melt-quenched amorphous Ti₀.₃Zr₀.₂₈Si₀.₂₆In₀.₁₆O₁.₉₂ was studied in ML-DFT (r2SCAN) (remark: a learned potential made the glass), where its zero-frequency dielectric constant equals 15.8.
Within ML-DFT (r2SCAN), melt-quenched amorphous SiCaOxNy (Si:Ca = 73:27, O:N = 41:59) (remark: a learned potential made the glass) is found to have a zero-frequency dielectric constant of 9.6.